Estimates, from a fitted model

Table. ML-estimated direct gap [electronvolts].
Li$_{3}$PO$_{3.2}$S$_{0.8}$, 6.6
NaMg3Ta3O11, 4.8
Ta$_{0.66}$Hf$_{0.34}$N$_{0.5}$O$_{1.5}$, 2.7
Ba$_{9}$Fe$_{4}$Sn$_{4}$O$_{11}$, 0.8
Cd$_{0.53}$Zn$_{0.47}$O, 2.4
RbCoRhSe$_{3}$, 1.0
PIO, 3.1
AgSnAs, 0.72
H8N2O, 6.9
P4/nmm Fe2SSe, 1.1
KBaHoSe$_{3}$ (Pnma, No. 62), 3.1
Ge$_{3}$IrP$_{3}$, 1.6
Tl$_{2}$In$_{2}$SeO$_{3}$ (C2/c, No. 15), 2.1
GeS$_{0.2}$Se$_{0.8}$, 1.3
LaPSe, 1.1
AlSb2Te2I4Br, 1.4